ML-r²SCAN+rVV10 predicts that CrPdSe3 [R-3] has a mean sound speed of 2.28 km s⁻¹.

ML-r²SCAN+rVV10 predicts that WTa3SeAt7 [R3m] has a mean sound speed of 1.42 km s⁻¹.

ML-r2SCAN gives Ni6GaSi [Fm-3m] a mean sound speed of 3.88 km s⁻¹.

ML-r2SCAN predicts that PdBaCaSe [Amm2] has a mean sound speed of 2.28 km s⁻¹.